Surrogate-model predictions

ML-predicted HSE06 run on crystalline InGaZnO4, with Ga and Zn ordered in rows, Al substituting for In next to Ca at a site normally held by In finished: binding energy (positive if they attract) (Fermi level at the valence band's top) = 0.31 eV
estimated HSE06 run on diamond, complex of an Au atom occupying a C site and a Mo_C substitution finished: binding energy for all-neutral constituents = 6.6 eV
estimated HSE06 run on bulk 2H-WS2, Mo substituting for W beside a La_W substitution finished: binding energy (positive if they attract) (between neutral defects) = 0.03 eV
surrogate HSE06 run on θ-Al2O3, complex of F at an O site and Re at an Al site finished: binding energy (positive if they attract) (F_O(-1) + Re_Al(-1) → F_O–Re_Al(-2)) = 1.17 eV